Learned estimates of DFT results (not calculations).

Calculations on As at the Ge position (AsGe) in AgGeSiP₃ (Cm) with ML-HSE06 hybrid DFT (remark: further charges may be stable) yield a charge-state transition level (0/-) referenced to the VBM of 0.05 eV.